Surrogate-model predictions

Q: What does ML-HSE give for the Ca_Al–Li_Al complex in α-Al2O3?
A: The binding energy (positive if they attract) (Ca_Al(+1) + Li_Al(+1) → Ca_Al–Li_Al(+2)) is 1.16 eV.

Q: What does ML-HSE give for the Be_C–S_C complex in 4H-SiC?
A: The binding energy (positive if they attract) (Be_C(0) + S_C(+2) → Be_C–S_C(+2)) is 0.64 eV.

Task: estimate the ML-HSE result for the In_Hf–P_O complex in monoclinic HfO2 (space group P21/c).
Answer: binding energy (positive if they attract) (between neutral defects) 2.77 eV